A fitted model's guesses for real and hypothetical materials.

[ML-r2SCAN on a learned potential's paths] ZnSnSi2O6 (space group C2/c), migration of the Zn interstitial, ion charge: 2, path: the easiest: E_m = 0.73 eV
[ML-r2SCAN on a learned potential's paths] CaCrNiP2 (space group I-4m2), migration of the Ni interstitial, path: the easiest: E_m = 0.50 eV
[ML-r2SCAN on a learned potential's paths] MgHgCd2S4 (space group I-42m), migration of the S interstitial, path: the easiest: E_m = 0.57 eV
[ML-HSE06 on a learned potential's paths] Sr3La(SiN2)2F5 (space group Cm), migration of the Sr interstitial, ion charge: 2, path: the easiest: E_m = 0.88 eV